Estimates, from a fitted model

# ML-estimated Debye temperature θ_D [kelvins]; ML-estimated volume per atom [Å^3]
LaS4.79Al7.21 | 393 20.4
ScIr0.5Te0.5Si | 332 18.75
FeScZn | 354 15.89
NaSH2O4 | 363 11.16
In17S15 | 212 23.7
tetragonal B2Al2CoRh5 [P4/mbm] | 414 11.95
Sr2Mg3As2O2 | 374 18.58
TbNiB5H2O11 | 652 8.73
SrAs2 | 243 25.9
W0.92Mn0.08 | 368 15.56
Na2AgBi | 167 27.2
Ti3Pt0.5N0.5 | 390 14.77
CsLu(MoO4)2 | 231 18.19
Ti6Ni7Al16 | 547 14.25
ZrFe4Al8 | 537 14.35
HfZr4CuO11 | 480 11.64